Surrogate-model predictions

Bi on C's site next to Pt on C's site in 4H-SiC was studied in ML-estimated HSE06 (remark: shallow levels aren't counted), where its transition level above valence band (+3/+2) equals 0.41 eV.
The first-neighbour pair formed by one Ag atom in place of a host Hf atom and a single S atom replacing O in monoclinic HfO2 was studied in ML-HSE06 (remark: shallow levels aren't counted), where its (+1/-1) level measured from the valence band maximum equals 2.42 eV.